# Neural-network predictions for materials that may not exist

amorphous Si-Sc-O-N (cation ratio Si:Sc = 62:38, N/(N+O) = 0.38)
functional: an ML model of a learned potential
density: 3.10 g cm⁻³

FeKP$_{2}$O$_{7}$ (P2$_{1}$), at 300 K
functional: ML-r2SCAN+U
isotopically pure lattice thermal conductivity: 1.49 W m-1 K-1

interface between RhY and a-HfO$_{2}$
functional: ML-r2SCAN
remark: a learned potential made the glass; this method failed a lab check
EWF: 3.46 eV

NiAs on CdS(10-10)
functional: ML-r2SCAN with HSE06 band edges
remark: this method failed a lab check
n-type Schottky barrier: 0.42 eV

RhRu$_{3}$Fe$_{2}$Zn$_{3}$V$_{3}$ (F-43m)
functional: ML-r2SCAN
shear modulus: 87 GPa

FeB-type TiB (001)/hexagonal LaZn$_{5}$ (10-10)
functional: ML-r2SCAN+rVV10
remark: this method failed a lab check
work of separation (WoS): 3.35 J m-2

NdKS$_{2}$ (R-3m), Zr substituting for Nd
functional: ML-r2SCAN+rVV10 with HSE06 band edges
remark: further charges may be stable; 4f levels left out
(0/1-) CTL above the VBM: 3.14 eV

C$_{17}$H$_{13}$AgClN$_{3}$S (P-1)
functional: ML-r2SCAN+rVV10
hole eff. mass: 8.9 mₑ

Hf2CuGa5 (P4/mmm)
functional: ML-r2SCAN
intraband plasma frequency: 5.75 eV

YTl$_{3}$F$_{6}$ (P2$_{1}$/c)
functional: ML-r2SCAN and HSE06
optical dielectric constant: 2.90

Ag2Cu2Ge3 (R-3m), (01-18) surface
functional: ML-r2SCAN+rVV10
electron work function: 4.55 eV

Ni$_{2}$Y$_{5}$Te$_{2}$ (Cmcm)
functional: ML-r2SCAN+rVV10
formation energy from the elements: -0.88 eV/atom

Al$_{2}$SiGeO$_{7}$ (Fd-3m), Al-site vacancy
functional: ML-DD-RSH-CAM
remark: further charges may be stable
(1+/0) CTL above the VBM: 1.90 eV

Tl$_{4}$IBr$_{3}$ (Cmmm)
functional: ML-r2SCAN+rVV10
estimated band gap: 2.14 eV

Al2O3 (C2/m), Co on Al's site
functional: ML-DD-RSH-CAM
remark: further charges may be stable
(1+/0) CTL above the VBM: 1.28 eV

Al$_{2}$TlS$_{3}$ (P-3m1)
functional: ML-r2SCAN
bulk modulus K: 26.2 GPa

Y$_{2}$LaTe$_{3}$(001) slab (Immm)
functional: ML-r2SCAN+rVV10
electron work function: 2.90 eV

SbTe2 (C2/m), C on Te's site, in the growth that favours it most
functional: ML-r2SCAN+rVV10 with HSE06 band edges
remark: further charges may be stable
ΔH$_{f}$ (E$_{F}$ = E$_{VBM}$ + E$_{g}$/2): 3.63 eV

CdSiSbP(001) slab (I2$_{1}$2$_{1}$2$_{1}$), from the bulk band edges
functional: ML-r2SCAN
ionization energy: 5.04 eV

MgInAlAs2Te (Cc)
functional: ML-r2SCAN+rVV10
electron effective mass m*: 0.148 mₑ

amorphous Si11Sb13Te76
functional: ML-r2SCAN with HSE06's shift
remark: a learned potential made the glass; this method failed a lab check
estimated optical gap E$_{opt}$ from Tauc extrapolation: 0.72 eV

amorphous Si57Al15Sr14B14 oxynitride with 36% N
functional: ML-r2SCAN with HSE06's shift
remark: a learned potential made the glass; this method failed a lab check
estimated optical gap E$_{opt}$ from Tauc extrapolation: 5.27 eV

Heusler InAu$_{2}$Mn
functional: ML-r2SCAN
formation energy from the elements: -0.26 eV/atom

AuIrMg$_{4}$Sn$_{2}$ (Amm2)
functional: ML-r2SCAN
shear modulus: 32.3 GPa

Au$_{2}$Ru$_{3}$Nb$_{3}$Ta$_{9}$K$_{4}$ (I-4m2)
functional: ML-r2SCAN
bulk modulus K: 52 GPa

Pd$_{2}$IrMg$_{8}$ (C2/m)
functional: ML-r2SCAN
intraband plasma frequency: 5.20 eV

amorphous Mg66Si34 oxynitride with 23% N
functional: ML-r2SCAN
remark: a learned potential made the glass
form. energy: -2.44 eV/atom

triclinic HfZrO$_{4}$ (001) [baddeleyite (001)]/tetragonal AlInP$_{2}$ (001) [zincblende (100)] heterointerface
functional: ML-r2SCAN+rVV10 with HSE06 band edges
VBO (HfZrO$_{4}$ relative to AlInP$_{2}$): -3.05 eV

amorphous Ba$_{0.63}$Ti$_{0.37}$O$_{x}$
functional: ML-r2SCAN
remark: a learned potential made the glass
zero-frequency dielectric constant: 15.4

YTaNb2N4 (Pmma), (011) surface
functional: ML-r2SCAN
surface energy γ: 2.20 J m-2

Ti$_{3}$Ca$_{2}$O$_{8}$(100) slab (C2/m), from the bulk band edges
functional: ML-HSE06
ionization energy: 4.44 eV

C$_{3}$Ti$_{10}$N$_{9}$ (P-3m1)
functional: ML-r2SCAN
estimated band gap: 0.00 eV